Machine-learning estimates for known or invented materials.

compound & method & remark & effective work function of the metal on the dielectric [eV] \\
\hline
CaAg on top of a-SiO$_2$ & ML-DFT-r2SCAN & a learned potential made the glass; this method failed a lab check & 3.0 \\